compound & method & remark & separation work [J/m²] \\
\hline
double-layer TiSeTe & ML-r²SCAN+rVV10 & this method failed a lab check & 0.338 \\
double-layer LuBr3 & ML-r²SCAN+rVV10 & this method failed a lab check & 0.180 \\